Estimated by a model fitted to DFT

| Formula | Theory | Work of separation [J/m^2] |
|---|---|---|
| tetragonal Nb3Si(100) grown on hexagonal Nb5N6(10-10) | ML-r2SCAN+rVV10 | 4.5 |